Ag3AlTe3 [C2/m] was studied in ML-r2SCAN+rVV10, where its atomization energy per atom equals 3.2 eV per atom.
Within ML-r2SCAN+rVV10, Cs3In6Sb2Bi4 [No. 71] is found to have an atomization energy per atom of 2.6 eV per atom.
Within ML-DFT (r2SCAN), RhCe [No. 63] is found to have an atomization energy per atom of 5.5 eV per atom.
Within ML-DFT (r2SCAN), Y9MgIn2 [P4/mmm] is found to have an atomization energy per atom of 3.9 eV per atom.
Within ML-DFT (r2SCAN), La2TePd3Ge4 [No. 115] is found to have an atomization energy per atom of 4.6 eV per atom.
Zn2Pt3Ge [No. 30] was studied in ML-DFT (r2SCAN), where its atomization energy per atom equals 4.4 eV per atom.
Within ML-DFT (r2SCAN), Pt5Ga3Al2Sc2Mg3 [No. 35] is found to have an atomization energy per atom of 4.8 eV per atom.
Ir2RuSr6O12 [No. 12] was studied in ML-DFT (r2SCAN), where its atomization energy per atom equals 5.4 eV per atom.
Within ML-DFT (r2SCAN), Th3Zr [I4/mmm] is found to have an atomization energy per atom of 5.8 eV per atom.
Within ML-DFT (r2SCAN), Sn4Ir2Ca3 [No. 12] is found to have an atomization energy per atom of 4.3 eV per atom.
AlMgLiP2 [No. 43] was studied in ML-DFT (r2SCAN), where its atomization energy per atom equals 3.5 eV per atom.
YNdH2F8 [No. 63] was studied in ML-DFT (r2SCAN), where its atomization energy per atom equals 5.2 eV per atom.
Pt2RhB2 [No. 11] was studied in ML-DFT (r2SCAN), where its atomization energy per atom equals 6.2 eV per atom.
Within ML-DFT (r2SCAN), Mn2RhMg8 [No. 12] is found to have an atomization energy per atom of 2.4 eV per atom.
ZnNiRuMg [No. 47] was studied in ML-DFT (r2SCAN), where its atomization energy per atom equals 3.6 eV per atom.
Within ML-r2SCAN+rVV10, Ba2SiS4 [No. 55] is found to have an atomization energy per atom of 4.9 eV per atom.
Al5Co8Ge24Pd35 [No. 38] was studied in ML-DFT (r2SCAN), where its atomization energy per atom equals 4.5 eV per atom.
Pd2Ir3V4 [No. 44] was studied in ML-DFT (r2SCAN), where its atomization energy per atom equals 5.8 eV per atom.
CaGeIrO6 [No. 163] was studied in ML-DFT (r2SCAN), where its atomization energy per atom equals 5.0 eV per atom.
Ru2ZnSi [Fm-3m] was studied in ML-DFT (r2SCAN), where its atomization energy per atom equals 5.1 eV per atom.
Within ML-DFT (r2SCAN), AlSc3La4O12 [No. 2] is found to have an atomization energy per atom of 7.0 eV per atom.
W8SrO24 [No. 162] was studied in ML-DFT (r2SCAN), where its atomization energy per atom equals 6.5 eV per atom.
Within ML-DFT (r2SCAN), Ba2Rb2OTe2 [No. 139] is found to have an atomization energy per atom of 3.7 eV per atom.
EuTlB2O6 [No. 148] was studied in ML-DFT (r2SCAN), where its atomization energy per atom equals 5.7 eV per atom.